Surrogate-model predictions

compound  functional  remark  work of separation [J/m²]
P63/mmc Ti(0001) on R-3m NaTmS2(10-14)  ML-estimated r²SCAN+rVV10  this method failed a lab check: work of separation  1.86
Sb(0001) (R$\bar{3}$m) with a NbGa$_{3}$(001) (I4/mmm) overlayer  ML-estimated r²SCAN+rVV10  -  1.22
SrTiO$_{3}$(100) (Pm$\bar{3}$m) with a Cu$_{2}$CdSnTe$_{4}$(001) (I$\bar{4}$2m) overlayer  ML-estimated r²SCAN+rVV10  -  0.58
CdSe(110) (F$\bar{4}$3m) with a TiN(100) (Fm$\bar{3}$m) overlayer  ML-estimated r²SCAN+rVV10  this method failed a lab check: work of separation  0.62
ThS$_{2}$(001) (Pnma) with a BaMg$_{2}$P$_{2}$(0001) (P$\bar{3}$m1) overlayer  ML-estimated r²SCAN+rVV10  -  1.28
RbLaSe$_{2}$(0001) (R$\bar{3}$m) with a BaAl$_{2}$O$_{4}$(0001) (P6$_{3}$22) overlayer  ML-estimated r²SCAN+rVV10  -  0.41
Hf$_{2}$N$_{2}$S(01$\bar{1}$1) (P$\bar{3}$m1) with a NiS(11$\bar{2}$0) (R3m) overlayer  ML-estimated r²SCAN+rVV10  this method failed a lab check: work of separation  0.74
Co$_{2}$Al$_{9}$(101) (P2$_{1}$/c) with a ThN(111) (Fm$\bar{3}$m) overlayer  ML-estimated r²SCAN+rVV10  -  3.29
MoGe$_{2}$(001) (Pnma) with a BaNb$_{4}$O$_{6}$(100) (P4/mmm) overlayer  ML-estimated r²SCAN+rVV10  -  2.97
ZrGe$_{2}$(021) (Cmcm) with an YbPd(110) (Pm$\bar{3}$m) overlayer  ML-estimated r²SCAN+rVV10  -  2.05
YMg(110) (Pm$\bar{3}$m) with a CoSn$_{2}$(110) (I4/mcm) overlayer  ML-estimated r²SCAN+rVV10  -  2.15
Pm-3m SrMg(100) on Pnma IrGe(001)  ML-estimated r²SCAN+rVV10  -  2.85
SnS$_{2}$(0001) (P$\bar{3}$m1) with a ZrS$_{2}$(0001) (P$\bar{3}$m1) overlayer  ML-estimated r²SCAN+rVV10  -  0.26
P63/mmc CrSb(0001) on Fm-3m Cu(100)  ML-estimated r²SCAN+rVV10  -  2.13
ScPt(111) (Pm$\bar{3}$m) with a Ti$_{3}$AlN(110) (Pm$\bar{3}$m) overlayer  ML-estimated r²SCAN+rVV10  -  4.09
LaVO$_{4}$(010) (P2$_{1}$/c) with a Cu$_{3}$Sn(001) (Pmmn) overlayer  ML-estimated r²SCAN+rVV10  this method failed a lab check: work of separation  0.49
RbAlF$_{4}$(100) (P4/mbm) with an Al$_{4}$C$_{3}$(0001) (R$\bar{3}$m) overlayer  ML-estimated r²SCAN+rVV10  -  0.49
R32 Ni3Se2(10-11) on Pbcm PbO(100)  ML-estimated r²SCAN+rVV10  this method failed a lab check: work of separation  0.34
DyNiSb(100) (F$\bar{4}$3m) with a NdCd(100) (Pm$\bar{3}$m) overlayer  ML-estimated r²SCAN+rVV10  this method failed a lab check: work of separation  2.47
Th$_{2}$N$_{2}$Te(101) (I4/mmm) with a TlInTe$_{2}$(110) (I4/mcm) overlayer  ML-estimated r²SCAN+rVV10  -  0.73
Zr$_{2}$Si(101) (I4/mcm) with a Co$_{2}$B(101) (I4/mcm) overlayer  ML-estimated r²SCAN+rVV10  -  4.01
YPd$_{3}$(111) (Pm$\bar{3}$m) with a Mo$_{3}$Si(100) (Pm$\bar{3}$n) overlayer  ML-estimated r²SCAN+rVV10  -  3.38
WSi$_{2}$(001) (I4/mmm) with a FePt(100) (P4/mmm) overlayer  ML-estimated r²SCAN+rVV10  -  4.34
Pm-3n V3Ge(100) on Immm V3B4(001)  ML-estimated r²SCAN+rVV10  -  4.97
AgYTe$_{2}$(100) (P$\bar{4}$2$_{1}$m) with a MgCO$_{3}$(10$\bar{1}$4) (R$\bar{3}$c) overlayer  ML-estimated r²SCAN+rVV10  -  0.25
Pnma Ni2Si(100) on F-43m BN(110)  ML-estimated r²SCAN+rVV10  this method failed a lab check: work of separation  1.88
Cu$_{2}$ZnGeTe$_{4}$(001) (I$\bar{4}$) with a ZnGa$_{2}$O$_{4}$(100) (Fd$\bar{3}$m) overlayer  ML-estimated r²SCAN+rVV10  -  0.89
SnWO$_{4}$(010) (Pnna) with a B$_{13}$C$_{2}$(01$\bar{1}$2) (R$\bar{3}$m) overlayer  ML-estimated r²SCAN+rVV10  this method failed a lab check: work of separation  2.34
YSi$_{2}$(001) (I4$_{1}$/amd) with a Ba$_{3}$SnO(110) (Pm$\bar{3}$m) overlayer  ML-estimated r²SCAN+rVV10  -  1.05
TmN(100) (Fm$\bar{3}$m) with a TbMg(100) (Pm$\bar{3}$m) overlayer  ML-estimated r²SCAN+rVV10  this method failed a lab check: work of separation  2.09
Fd-3m ZrW2(110) on P-43m Cu3TaSe4(110)  ML-estimated r²SCAN+rVV10  this method failed a lab check: work of separation  2.74
P63/mmc TaS2(0001) on I-42d MgSiAs2(110)  ML-estimated r²SCAN+rVV10  this method failed a lab check: work of separation  0.53